| Formula | Space group | Theory | Remark | top zone-centre optical mode [1/cm] |
|---|---|---|---|---|
| ZnNi3O4 | P4/mmm | ML-DFT-r2SCAN | without LO-TO splitting | 533 |
| Cr2GeVS6 | R3 | ML-DFT-r2SCAN | without LO-TO splitting | 358 |
| YRh4As2 | P42/mnm, #136 | ML-DFT-r2SCAN | without LO-TO splitting | 258 |
| BaSrZnB2S6 | P-1 | ML-r2SCAN+rVV10 | without LO-TO splitting | 850 |